Calculated results with some random noise added

approximate DFT-r2SCAN gives migration of the F interstitial in monoclinic hafnium dioxide (q = +1) (remark: The r2SCAN search in 96 sites also met a path whose top is at only about 1.8 eV; At the highest saddle the closed shell isn't the lowest electronic state; If the spin changes on the way, to 2 unpaired electrons, the barrier in r2SCAN could be as low as 1.86 eV; If the spin changes on the way, to 2 unpaired electrons, the barrier in HSE06 could be as low as 2.31 eV) a (1 0 0) in-plane migration barrier of 2.03 eV.